Estimates, from a fitted model

# ML-estimated compression modulus [GPa]; ML-estimated Debye temperature [K]; ML-estimated melting point [K]; ML-estimated highest optical phonon frequency [cm-1]
Zn₀.₇₄Fe₀.₁₈Co₀.₀₈Al₁.₉₉O₃.₈₈S₀.₁₂: 203, 710, 2000, 811
MgS₀.₁Te₀.₉: 41.2, 210, 1400, 309
K₅Na₂O₁₄Re₃: 34.0, 270, 1000, 945
Na6CrCl9: 23.1, 260, 820, 298
LaV2Fe10: 125, 360, 1500, 335
CDyPRu₂: 189, 370, 2000, 749
ZrB₂S₅: 30.9, 310, 1200, 878
KZnInSb₂: 31.0, 170, 920, 186
Ba₁₀(PO₄)₆(OH)₂: 69, 330, 1700, 1570
CaTl18Se3I14: 17.7, 100, 730, 131
K₄CuCl₆: 18.0, 200, 730, 278
Ag₄Tl₃ClO₃: 37.3, 130, 830, 462
Ca₃(InO₃)P: 83, 430, 2000, 594
Fe₀.₉₅Ni₀.₀₅: 153, 450, 1600, 314
HoBiRh: 107, 200, 1700, 187
Ba11Ge10: 33.1, 190, 1300, 188
RhAu₀.₉₆Pd₀.₉₆: 201, 260, 1500, 208
RbGdH₄: 26.5, 250, 1000, 1327
YRhO4: 179, 460, 1700, 686
Ta₂Al₆Cd₃O₁₇: 163, 510, 1900, 875
Gd₀.₉Y₀.₁Pd₃B₀.₃₅: 147, 260, 1600, 364
TaCrSe₅: 42.3, 210, 1200, 300
Y₈S₃: 65, 290, 1900, 270
ErTl₄H₆O₆F: 29.4, 180, 700, 2443